Estimated by a model fitted to DFT

ML-DFT-HSE06 run on hexagonal boron nitride, Be–Mn complex (Be_B–Mn_i) (remark: shallow levels aren't counted) finished: (+/0) thermodynamic transition level above the valence band edge = 3.22 eV
surrogate DFT-HSE06 run on 2H-MoS2 in P63/mmc, Fe on Mo's site next to Ge on Mo's site (remark: shallow levels aren't counted) finished: (0/−) thermodynamic transition level above the valence band edge = 0.26 eV
ML-estimated DFT-HSE06 run on zinc monoselenide, vacancy–F complex (V_Zn–F_i) (remark: shallow levels aren't counted) finished: (+/0) thermodynamic transition level above the valence band edge = 0.28 eV
surrogate DFT-HSE06 run on gallium mononitride, Se–Cr complex (Se_N–Cr_i) (remark: shallow levels aren't counted) finished: (4+/3+) thermodynamic transition level above the valence band edge = 0.14 eV
ML-estimated DFT-HSE06 run on α-aluminum(III) oxide, Be–Co complex (Be_Al–Co_i) (remark: shallow levels aren't counted) finished: (3+/2+) thermodynamic transition level above the valence band edge = 0.11 eV
ML-predicted DFT-HSE06 run on alpha-quartz silicon(IV) oxide in P3_221, trigonal, C–O complex (C_O–O_i) (remark: shallow levels aren't counted) finished: (2+/+) thermodynamic transition level above the valence band edge = 1.81 eV
surrogate DFT-HSE06 run on monoclinic HfO2 in P21/c, Be on Hf's site next to interstitial Co (remark: shallow levels aren't counted) finished: (+/0) thermodynamic transition level above the valence band edge = 1.95 eV
estimated DFT-HSE06 run on aluminium nitride, La–Mn complex (La_Al–Mn_i) (remark: shallow levels aren't counted) finished: (+/0) thermodynamic transition level above the valence band edge = 3.34 eV
ML-DFT-HSE06 run on calcium difluoride in Fm-3m, cubic, Cu–Mg complex (Cu_Ca–Mg_Ca) (remark: shallow levels aren't counted) finished: (2+/+) thermodynamic transition level above the valence band edge = 0.74 eV
estimated DFT-HSE06 run on diamond (carbon), Ag–Te complex (Ag_C–Te_C) (remark: shallow levels aren't counted) finished: (+/0) thermodynamic transition level above the valence band edge = 2.42 eV
surrogate DFT-HSE06 run on 4H-carborundum, Pt–Te complex (Pt_Si–Te_Si) (remark: shallow levels aren't counted) finished: (2+/+) thermodynamic transition level above the valence band edge = 0.62 eV
surrogate DFT-HSE06 run on bromellite (beryllium monoxide), F–N complex (F_O–N_O) (remark: shallow levels aren't counted) finished: (2−/4−) thermodynamic transition level above the valence band edge = 9.43 eV
surrogate DFT-HSE06 run on β-trisilicon tetranitride in P6_3/m, hexagonal, Hf–Na complex (Hf_Si–Na_i) (remark: shallow levels aren't counted) finished: (−/2−) thermodynamic transition level above the valence band edge = 5.56 eV
ML-estimated DFT-HSE06 run on rutile tin(IV) oxide in P4_2/mnm, tetragonal, Sb–Cl complex (Sb_Sn–Cl_i) (remark: shallow levels aren't counted) finished: (+/0) thermodynamic transition level above the valence band edge = 2.84 eV
surrogate DFT-HSE06 run on anatase titanium(IV) oxide, Al–La complex (Al_Ti–La_Ti) (remark: shallow levels aren't counted) finished: (0/−) thermodynamic transition level above the valence band edge = 1.27 eV
surrogate DFT-HSE06 run on gallium(III) antimonide, Be–F complex (Be_Ga–F_Sb) (remark: shallow levels aren't counted) finished: (+/−) thermodynamic transition level above the valence band edge = 0.46 eV
ML-DFT-HSE06 run on magnesium monoxide, S–S complex (S_O–S_O) (remark: shallow levels aren't counted) finished: (4+/3+) thermodynamic transition level above the valence band edge = 0.14 eV
ML-estimated DFT-HSE06 run on rutile germanium(IV) oxide, Lu–Mn complex (Lu_Ge–Mn_Ge) (remark: shallow levels aren't counted) finished: (+/0) thermodynamic transition level above the valence band edge = 0.71 eV
surrogate DFT-HSE06 run on antiferrodistortive strontium titanium trioxide, Zn–vacancy complex (Zn_Sr–V_Sr) (remark: shallow levels aren't counted) finished: (+/0) thermodynamic transition level above the valence band edge = 0.51 eV
surrogate DFT-HSE06 run on beta-gallium sesquioxide in C2/m, monoclinic, Fe–Ti complex (Fe_Ga–Ti_Ga) (remark: shallow levels aren't counted) finished: (+/0) thermodynamic transition level above the valence band edge = 3.28 eV
estimated DFT-HSE06 run on hafnium(IV) silicate in I4_1/amd, tetragonal, Al–B complex (Al_Si–B_Si) (remark: shallow levels aren't counted) finished: (0/−) thermodynamic transition level above the valence band edge = 1.42 eV
ML-DFT-HSE06 run on zinc-blende SiGe in F-43m, S on Si's site next to interstitial O, an ordered alloy (remark: shallow levels aren't counted) finished: (2+/+) thermodynamic transition level above the valence band edge = 0.41 eV
estimated DFT-HSE06 run on hafnium zirconate in Pc, monoclinic, C–La complex (C_Zr–La_Zr), an ordered alloy (remark: shallow levels aren't counted) finished: (3−/5−) thermodynamic transition level above the valence band edge = 5.02 eV
ML-DFT-HSE06 run on cadmium(II) telluride, Nb–C complex (Nb_Cd–C_i) (remark: shallow levels aren't counted) finished: (+/0) thermodynamic transition level above the valence band edge = 1.34 eV
surrogate DFT-HSE06 run on diamond-cubic Ge in Fd-3m, interstitial Cl next to interstitial Cr (remark: shallow levels aren't counted) finished: (2+/+) thermodynamic transition level above the valence band edge = 0.12 eV
ML-DFT-HSE06 run on zinc-blende ZnS in F-43m, cubic, Cl–Nb complex (Cl_S–Nb_Zn) (remark: shallow levels aren't counted) finished: (+/0) thermodynamic transition level above the valence band edge = 2.45 eV
ML-predicted DFT-HSE06 run on sinoite (disilicon dinitride oxide), H–Na complex (H_i–Na_i) (remark: shallow levels aren't counted) finished: (2+/0) thermodynamic transition level above the valence band edge = 2.74 eV
ML-predicted DFT-HSE06 run on monoclinic zirconium(IV) oxide, Ba–Cl complex (Ba_Zr–Cl_i) (remark: shallow levels aren't counted) finished: (+/−) thermodynamic transition level above the valence band edge = 1.53 eV
estimated DFT-HSE06 run on zinc monoxide, Al–Cu complex (Al_Zn–Cu_i) (remark: shallow levels aren't counted) finished: (3+/2+) thermodynamic transition level above the valence band edge = 0.34 eV
ML-predicted DFT-HSE06 run on indium gallium zinc oxide in P2/m, monoclinic, vacancy–vacancy complex (V_In–V_In), an ordered alloy (remark: shallow levels aren't counted) finished: (2−/3−) thermodynamic transition level above the valence band edge = 1.83 eV
ML-estimated DFT-HSE06 run on cubic Sc2O3 in Ia-3, interstitial Mn next to interstitial N (remark: shallow levels aren't counted) finished: (2+/+) thermodynamic transition level above the valence band edge = 2.24 eV
ML-predicted DFT-HSE06 run on zinc-blende GaP in F-43m, Mg on Ga's site next to interstitial C (remark: shallow levels aren't counted) finished: (0/−) thermodynamic transition level above the valence band edge = 1.01 eV